Formula, Symmetry, Method, Optical polarizability [Å³ per formula unit]
barium silver lead fluoride (BaAg2PbF8), #10, ML-HSE, 17
cesium beryllium gallium phosphide (Cs3Be3Ga3P8), #2, ML-HSE, 54